Estimated by a model fitted to DFT

## Immm V3B4(110) on Cmcm VB(010)
ML-predicted r²SCAN+rVV10 results
work of separation: 5.6 J/m²